Machine-learning estimates, not calculations

formula	functional	remark	work of separation [J/m²]
cubic InAs(110) on cubic ScNiBi(110)	surrogate r2SCAN+rVV10	-	1.83
tetragonal Ti₅Se₄(100) on tetragonal BaHI(001)	surrogate r2SCAN+rVV10	this method failed a lab check: work of separation	0.2
P63/mcm Hf5Ge3(10-11) on Fm-3m Ag(110)	surrogate r2SCAN+rVV10	-	2.53
RuAl(110)/orthorhombic perovskite-structured LaScO₃(100)	surrogate r2SCAN+rVV10	this method failed a lab check: a work of adhesion's change between two substrates	1.6
orthorhombic TiGe₂(111) on hexagonal NiAs(101̄0)	surrogate r2SCAN+rVV10	-	1.79
α-Pt₂Si(101) on orthorhombic PbBr₂(001)	surrogate r2SCAN+rVV10	this method failed a lab check: work of separation	0.65
cubic YIr₂(111) on monoclinic Pd₇Se₂(100)	surrogate r2SCAN+rVV10	-	3.95
orthorhombic W₂C(010) on rhombohedral SrCN₂(112̄0)	surrogate r2SCAN+rVV10	this method failed a lab check: work of separation	1.6
I41/a BaWO4(101) on P63/mmc Li3P(0001)	surrogate r2SCAN+rVV10	-	0.69
Pnnm RuAs2(101) on P4mm BaTiO3(100)	surrogate r2SCAN+rVV10	-	1.15
cubic Rb₂Se(111) on orthorhombic Sr₂Nb₂O₇(010)	surrogate r2SCAN+rVV10	-	0.34
orthorhombic ZrGe₂(010) on rhombohedral KTbS₂(101̄1)	surrogate r2SCAN+rVV10	this method failed a lab check: work of separation	0.98
hexagonal KSnAs(101̄0) on cubic PbS(100)	surrogate r2SCAN+rVV10	-	0.55
Re(0001)/O-ended delafossite-structured PdCoO₂(0001)	surrogate r2SCAN+rVV10	this method has passed no lab check, and failed one on pairs that react	3.86
P4/mmm PdHg(101) on Cmcm CaAg(001)	surrogate r2SCAN+rVV10	-	1.96
RuAl(110)/CuAl2-structured Ta₂B(101)	surrogate r2SCAN+rVV10	this method has passed no lab check, and failed one on pairs that react	4.43
Pnma CaTiO3(010) on Fm-3m CaO(100)	surrogate r2SCAN+rVV10	-	1.08
P6/mmm ThNi2(10-11) on Pm-3n W(100)	surrogate r2SCAN+rVV10	-	4.36
cubic Mo₃Ga(100) on tetragonal YSi₂(001)	surrogate r2SCAN+rVV10	-	3.64
Pd(001)/monazite-structured LaPO₄(010)	surrogate r2SCAN+rVV10	this method failed a lab check: a work of adhesion's change between two substrates	0.78
hexagonal NiAs(101̄0) on hexagonal V₂AlC(0001)	surrogate r2SCAN+rVV10	-	3.65
hexagonal NbN(101̄0) on kesterite Cu₂ZnGeTe₄(001)	surrogate r2SCAN+rVV10	this method failed a lab check: work of separation	0.97
P63/mmc BN(0001) on Fm-3m SnTe(111)	surrogate r2SCAN+rVV10	-	0.23
RuAl(110) on NbB(010) (CrB structure)	surrogate r2SCAN+rVV10	this method has passed no lab check, and failed one on pairs that react	4.52